Properties predicted by machine learning for real and hypothetical materials:

ML-r2SCAN predicts that tetragonal Hf₄CoSn (space group P4/mmm) has an intraband plasma frequency of 3.2 eV.
ML-r2SCAN+rVV10 gives tetragonal B₂SeS₂ (space group P4̄m2) (remark: without LO-TO splitting) a highest optical phonon frequency at Γ of 786 cm^-1.
ML-r2SCAN predicts that the point defect V_O⁰ in tetragonal Sr₈SnTi₇O₂₄ (space group I4mm) (O-rich growth conditions) has a formation energy of 4.1 eV.
ML-r2SCAN+rVV10 predicts that monolayer TiS3 on Sn(100) has an unrelaxed work of adhesion of 0.4 J m-2.
an ML model of a dielectric-dependent hybrid + SOC predicts that the β-(In₀.₂₅Ga₀.₇₅)₂O₃/β-Al₀.₂₅In₀.₂₅Ga₁.₅O₃ interface on β-In₀.₂₅Ga₁.₇₅O₃(010) (remark: this method failed a lab check) has a VBO (β-In₀.₅Ga₁.₅O₃ − β-Al₀.₂₅In₀.₂₅Ga₁.₅O₃) of 0.0 eV.
ML-r2SCAN gives orthorhombic Mg₂NbN₃ (space group Cmc2₁) a static k value of 10.
ML-DD-r2SCANH with spin-orbit coupling predicts that monoclinic Sr₃ZrSi₂O₉ (space group P2₁/c) has a predicted E_gap of 8.0 eV.
ML-HSE06 + SOC predicts that the In₀.₃₁₂₅Ga₀.₆₈₇₅P₀.₈₁₂₅Sb₀.₁₈₇₅/In₀.₀₆₂₅Al₀.₅₆₂₅Ga₀.₃₇₅As₀.₈₇₅P₀.₁₂₅ interface on GaAs(001) (remark: this method failed a lab check) has a VBO (In₀.₃₁₂₅Ga₀.₆₈₇₅P₀.₈₁₂₅Sb₀.₁₈₇₅ − In₀.₀₆₂₅Al₀.₅₆₂₅Ga₀.₃₇₅As₀.₈₇₅P₀.₁₂₅) of 0.4 eV.